Rough figures, taken from calculations and perturbed at random

* wurtzite GaN (P63mc), vacancy of Ga next to interstitial F: approximate HSE06 (remark: v_Ga–F_i(0) can rearrange into a lower defect; v_Ga–F_i can rearrange into a lower defect) (0/-1) level measured from the valence band maximum 1.61 eV
* β-Si3N4, complex of a vacancy on the Si site and an O interstitial: approximate HSE06 (remark: v_Si–O_i(-4) may not be converged; v_Si–O_i can rearrange into a lower defect) thermodynamic charge transition level (-3/-4) from the valence band 3.81 eV
* low quartz (SiO2), As at a Si site paired with C replacing an O atom: approximate HSE06 (remark: As_Si–C_O(+4) may not be converged; As_Si–C_O can rearrange into a lower defect; the host may rearrange around As_Si–C_O(+2); the host may rearrange around As_Si–C_O(+4)) +4/+2 level relative to the VBM 0.68 eV
* sapphire (Al2O3), complex of yttrium replacing an aluminum atom and a vacancy on the aluminum site: approximate HSE06 (remark: Y_Al–v_Al(+2) can rearrange into a lower defect; the host may rearrange around Y_Al–v_Al(+2); Y_Al–v_Al(+1) can rearrange into a lower defect; the host may rearrange around Y_Al–v_Al(+1); Y_Al–v_Al can rearrange into a lower defect) (+2/+1) level measured from the valence band maximum 1.36 eV
* ferroelectric orthorhombic HfO2, substitutional indium on the hafnium sublattice: approximate HSE06 (remark: some electrons of In_Hf(-3) may be the host's own; the host may rearrange around In_Hf(-3)) transition level for -1/-3 relative to the VBM 5.86 eV